Rough figures, taken from calculations and perturbed at random

approximate HSE06 run on polar orthorhombic HfO2, 1NN complex of La at a site normally held by Hf with Sr substituting for Hf finished: energy gain upon La_Hf(-1) + Sr_Hf(-2) → La_Hf–Sr_Hf(-3) = -0.43 eV